Throughout this document, values are a machine-learned model's estimates of what the named functional would produce, not calculations or measurements. Some random noise has been added.

Checked the ML-HSE06 hybrid DFT binding energy E_b for neutral pair from neutral constituents (positive means attraction) for the complex formed by a F-for-Ge substitution and Fe in an interstitial position (F_Ge–Fe_i) in zinc-blende GeSi (an ordered alloy) and got 2.31 eV.
ML-HSE06 hybrid DFT puts the Eb for neutral pair from neutral constituents (> 0 is attractive) for hafnium on a lattice site paired with indium on a lattice site in Si at about 1.1 eV.
Using ML-HSE06 hybrid DFT, we find that the neutral-interstitial binding energy for the defect in diamond cubic Si (Fd-3m) made by adding one Nb atom in an interstitial position to a vacancy decorated with one S on adjacent substitutional sites is 3.03 eV.
The short answer is that the ML-HSE06 hybrid DFT Eb (energy cost of separating the pair) for neutral pair from neutral constituents for Hf on Ge's site next to Zr on Ge's site in zinc-blende SiGe (F-43m, an ordered alloy) is 0.6 eV.
The predicted binding energy for neutral pair from neutral constituents (energy cost of separating the pair) for the (Ca_Ge–N_i) defect complex in zinc-blende SiGe (an ordered alloy), using ML-HSE06 hybrid DFT, is about 2.37 eV.
System: a single InSeV defect in diamond cubic Si (remark: all defects neutral); functional: ML-HSE06 hybrid DFT; total cluster binding energy: 4.7 eV.
For an aluminum–rhenium defect pair (Al<sub>Si</sub>–Re<sub>Si</sub>) in zinc-blende Si<sub>0.5</sub>Ge<sub>0.5</sub> (ordered alloy phase), the ML-HSE06 hybrid DFT binding energy of the complex for neutral pair from neutral constituents (positive if bound) is 0.2 eV.
The table lists the ML-HSE06 hybrid DFT binding energy of the added interstitial for an interstitial Zn atom added to a vacancy with three In on neighbouring lattice sites in diamond cubic Si (Fd-3m) (remark: all defects neutral) as 2.7 eV.
For a defect pair of a substitutional Na atom and an Al interstitial in Si-I, the binding energy (isolated defects minus complex) for neutral defects at the ML-HSE06 hybrid DFT level of theory is about 4.9 eV.
For the O-In pair (O_i–In_Si) in zinc blende SiGe (ordered alloy), the binding energy of the complex (energy released on pairing) for neutral defects at the ML-HSE06 hybrid DFT level of theory is 0.7 eV.
Going by ML-HSE06 hybrid DFT, the binding energy (positive if they attract) (between neutral defects) for interstitial F next to interstitial Pd in zinc-blende SiGe (F-43m, an ordered alloy) should be 0.8 eV.
The ML-HSE06 hybrid DFT functional places the complex binding energy (neutral pair from neutral constituents, isolated defects minus complex) for Te_Ge-Mn_i in α-Ge at about 0.97 eV.
Note on the complex formed when Ta at an interstitial site joins a vacancy with one Se on neighbouring lattice sites in Ge: sequential binding energy (energy with which the preformed neutral cluster holds one further neutral interstitial) with ML-HSE06 hybrid DFT is 2.8 eV.
For the Ru$_{i}$-Se$_{Ge}$ complex in diamond-cubic Ge (Fd$\bar{3}$m, cubic), the binding energy (positive if they attract) (between neutral defects) at the ML-HSE06 hybrid DFT level of theory is 1.5 eV.
For the Sc_i–Ni_Si pair in Si, the ML-HSE06 hybrid DFT E_bind (neutral defects, energy cost of separating the pair) is 2.0 eV.
The short answer is that the ML-HSE06 hybrid DFT stepwise interstitial binding energy for the defect in diamond cubic Si (Fd3̄m, cubic) made by adding one W atom in an interstitial position to the vacancy-centred N4V cluster (remark: all defects neutral) is -0.41 eV.
The predicted Eb for neutral defects (energy cost of separating the pair) for Bi on Ge's site next to S on Ge's site in zinc-blende SiGe (F-43m, an ordered alloy), using ML-HSE06 hybrid DFT, is 0.49 eV.
For diamond cubic Si (Fd-3m) containing the Al interstitial attached to the vacancy-centred Sb3V cluster, the sequential binding energy (energy with which the preformed neutral cluster holds one further neutral interstitial) expected from ML-HSE06 hybrid DFT is about 3.77 eV.
